Task: estimate the ML-r2SCAN result for amorphous SiO2/HfO2 with an oxide layer of 75% Pm and 25% Ga (remark: a learned potential made the glass; this method failed a lab check; the HfO2 is largely crystalline).
Answer: threshold shift -0.44 V

Q: What does ML-r2SCAN give for amorphous Zn56In25Ta19 oxide (remark: a learned potential made the glass)?
A: The static dielectric constant is 16.

Q: What does ML-r²SCAN+rVV10 give for the single-layer α-In$_{2}$Se$_{3}$ (octahedral In down)/Ir(111) interface?
A: The unrelaxed work of separation is 1.6 J/m².

Task: estimate the ML-r²SCAN+rVV10 result for glassy Si$_{0.58}$Mg$_{0.42}$O$_{0.558}$N$_{0.682}$ (remark: a learned potential made the glass).
Answer: density 2.9 g/cm³

Task: estimate the ML-r2SCAN result for VSi$_{2}$ deposited on GaN(10$\bar{1}$0).
Answer: interface energy 2.0 J/m²

Task: estimate the ML-r²SCAN+rVV10 result for LaBN$_{2}$ [R$\bar{3}$c].
Answer: estimated band gap 2.5 eV

Q: What does ML-r2SCAN give for NiSrTi$_{2}$O$_{6}$ [P4/mmm]?
A: The hole mass is 2.0 m_e.

Q: What does ML-r2SCAN give for orthorhombic MgCuO₂ [Cmmm]?
A: The mean electron effective mass is 1.5 electron masses.

Task: estimate the ML-HSE06 result for Va$_{B}$ in Li$_{3}$BO$_{3}$ [R$\bar{3}$c] (remark: further charges may be stable).
Answer: transition level above valence band (0/-1) 2.7 eV

Q: What does an ML model of the study of adsorption in HSE06 (starting from r²SCAN's structures) give for the TaNiSi(151) surface [Cmcm]?
A: The adsorption energy of O by HSE06 is -1.7 eV.

Task: estimate the ML-r2SCAN result for ordered Sc$_{3}$Al$_{0.5}$Ga$_{0.5}$Mo$_{2}$Pt$_{2}$ [P4/mmm].
Answer: estimated band gap 0.0 eV

Task: estimate the ML-r²SCAN+rVV10 result for a film of Ag(111) on BeO(11$\bar{2}$0) (remark: this method failed a lab check).
Answer: work of separation 0.5 J/m²

Task: estimate the ML-r²SCAN+rVV10 with HSE06 band edges result for the Na$_{2}$O(111)/Li$_{3}$N(10$\bar{1}$0) interface.
Answer: valence offset (film less substrate) -1.6 eV

Task: estimate the ML model of a dielectric-dependent hybrid with spin–orbit coupling result for a β-Al$_{0.75}$In$_{0.5}$Ga$_{0.75}$O$_{3}$/β-AlGa$_{0.5}$In$_{0.5}$O$_{3}$ heterostructure, coherently strained to ($\bar{2}$01)-oriented β-Al$_{0.75}$Ga$_{1.25}$O$_{3}$ (remark: this method failed a lab check).
Answer: electron barrier from the first layer into the second 0.1 eV

Q: What does ML-r²SCAN+rVV10 give for bilayer AgBiP2Se6 (remark: this method failed a lab check)?
A: The work of separation is 0.26 J/m².

Q: What does ML-r2SCAN give for Ca$_{3}$Mg$_{9}$Ga$_{10}$Cu$_{4}$Ag$_{8}$ [P3m1]?
A: The shear modulus is 33 GPa.

Q: What does ML-r2SCAN give for O in Al at 700 K?
A: The free energy of segregation to grain boundaries is -0.3 eV.

Task: estimate the ML model of the study of adsorption in HSE06 (starting from r²SCAN's structures) result for the (0001) surface of Ag2Pt2Rh [R-3m].
Answer: adsorption energy of H by HSE06 -0.1 eV

Q: What does ML-r²SCAN with HSE06 band edges give for interstitial H in BaSnF6 [R-3] (in the growth that favours it most) (remark: further charges may be stable)?
A: The formation energy with Fermi level in mid gap is 0.2 eV.

Q: What does an ML model of a dielectric-dependent hybrid with spin–orbit coupling give for a β-In$_{0.5}$Al$_{0.5}$GaO$_{3}$/β-Ga$_{2}$O$_{3}$ heterostructure, coherently strained to ($\bar{2}$01)-oriented β-Ga$_{2}$O$_{3}$ (remark: this method failed a lab check)?
A: The electron barrier from the first layer into the second is -0.1 eV.

Q: What does ML-r2SCAN give for ordered Ba$_{0.75}$Ca$_{2.25}$AlNi [Pmn2$_{1}$]?
A: The estimated band gap is 0.0 eV.

Task: estimate the ML-r²SCAN with hybrid band edges result for a film of a-Zr$_{0.6}$Nd$_{0.4}$O$_{1.8}$ on GaAs (remark: a learned potential made the glass; this method failed a lab check; 4f levels left out).
Answer: electron barrier 1.8 eV

Q: What does ML-r²SCAN with HSE06 band edges give for V$_{3}$B$_{2}$ deposited on 6H-SiC(0001) (remark: this method failed a lab check)?
A: The electron barrier is 0.8 eV.

Q: What does ML-r²SCAN+rVV10 give for hexagonal CdSe(10$\bar{1}$0) covered by RhSi(111), lattice match 2 (remark: this method failed a lab check)?
A: The work of separation is 1.4 J/m².

Task: estimate the ML-r²SCAN+rVV10 with HSE06 band edges result for Ima2 Ca2Al2O5(010) on R-3m RbTbSe2(0001) (remark: 4f levels left out).
Answer: valence offset (film less substrate) -4.0 eV

Q: What does ML-HSE06 give for N on O's site in MgSeO4 [Cmcm] (remark: further charges may be stable)?
A: The transition level above valence band (0/-1) is 2.9 eV.

Q: What does ML-r2SCAN give for the NiHfV$_{2}$O$_{8}$(001) surface [C2/m] (from the bulk band edges)?
A: The ionization potential is 6.9 eV.

Task: estimate the ML model of a learned potential result for glassy 58.4MgO–16.1Al$_{2}$O$_{3}$–17.4SiO$_{2}$–8.1Ta$_{2}$O$_{5}$ (mol%).
Answer: density 3.8 g/cm³

Q: What does ML-r²SCAN+rVV10 with HSE06 band edges give for Pr replacing Pb in cubic lead telluride [No. 225] (remark: further charges may be stable; 4f levels left out)?
A: The transition level above valence band (+1/0) is 1.1 eV.

Task: estimate the ML model of a learned potential result for glassy 30.9La$_{2}$O$_{3}$–56.1SiO$_{2}$–12.9Al$_{2}$O$_{3}$ (mol%).
Answer: density 4.4 g/cm³

Task: estimate the ML-r²SCAN+rVV10 result for C$_{15}$H$_{10}$P$_{4}$O$_{2}$ [P$\bar{1}$].
Answer: mean electron effective mass 5 electron masses

Task: estimate the ML-r2SCAN result for the a-Al₂O₃–crystalline BaTiN₂ interface, with 4.5 O/nm² at the interface (remark: a learned potential made the glass; this method failed a lab check).
Answer: effective work function 4.2 eV